Estimates from a network trained on simulations for known or invented materials

ZrSiO4(100)/MnPS3(001) stack | ML-r2SCAN+rVV10 | interface dipole 0.2 eV
Fd-3m Mg2GeO4(111) on P-3m1 HfS2(0001) | ML-r2SCAN+rVV10 | interface dipole -0.4 eV
TiN(100)/CaTe(100) stack | ML-r2SCAN+rVV10 | interface dipole -0.2 eV
WSe2(0001)/ferroelectric orthorhombic HfO2(110) stack | ML-r2SCAN+rVV10 | interface dipole -0.3 eV
Immm RbO(011) on P21/c La2Si2O7(011) | ML-r2SCAN+rVV10 | interface dipole -0.9 eV
P63/mmc Ti3Al(10-10) on P21/c HfO2(10-1) | ML-r2SCAN+rVV10 | interface dipole 0.4 eV
CaSe(100)/Ca2Pt3O8(0001) stack | ML-r2SCAN+rVV10 | interface dipole 1.5 eV
P63/mmc Ti3SiC2(0001) on Pn-3m SiC2N4(100) | ML-r2SCAN+rVV10 | interface dipole -1.2 eV
La4Ti3O12(0001)/NiPS3(001) stack | ML-r2SCAN+rVV10 | interface dipole -0.1 eV
rhombohedral MoS2(0001)/BaCl2(001) stack | ML-r2SCAN+rVV10 | interface dipole -0.1 eV
Y2C(10-14)/Ge2As2Te5(0001) stack | ML-r2SCAN+rVV10 | interface dipole -1.6 eV
P63/mmc Ta2GaC(0001) on P63/mmc MoTe2(0001) | ML-r2SCAN+rVV10 | interface dipole 0.7 eV